Within ML-r2SCAN+rVV10, Sn6GaP3S2 (C2/m) is found to have an interband contribution to ε2 at 1.5 eV of 21.3.
K2MgAl5H2 (P3) was studied in ML-r2SCAN, where its interband contribution to ε2 at 1.5 eV equals 17.2.
Within ML-r2SCAN, TiVMn (Amm2) is found to have an interband contribution to ε2 at 1.5 eV of 38.7.
MgIr2SiAs (P4/nmm) was studied in ML-r2SCAN, where its interband contribution to ε2 at 1.5 eV equals 18.2.
Ba2Ru2Cu4P5 (P4/mmm) was studied in ML-r2SCAN, where its interband contribution to ε2 at 1.5 eV equals 16.4.
Sc9Al9ZnIn17 (P4_1) was studied in ML-r2SCAN, where its interband contribution to ε2 at 1.5 eV equals 37.0.
Mn2CoIr (I-4m2) was studied in ML-r2SCAN, where its interband contribution to ε2 at 1.5 eV equals 33.0.
Within ML-r2SCAN, Cu2ZrGa (I4/mmm) is found to have an interband contribution to ε2 at 1.5 eV of 20.5.
Within ML-r2SCAN+rVV10, Ba10Ca2Zr6Al3Bi11 (R3m) is found to have an interband contribution to ε2 at 1.5 eV of 9.9.
NbMoSn2 (I4/mmm) was studied in ML-r2SCAN, where its interband contribution to ε2 at 1.5 eV equals 26.9.
LaZn2Ge2 (I4/mmm) was studied in ML-r2SCAN, where its interband contribution to ε2 at 1.5 eV equals 25.1.
Within ML-r2SCAN, ZrTi2Si (Cmcm) is found to have an interband contribution to ε2 at 1.5 eV of 25.7.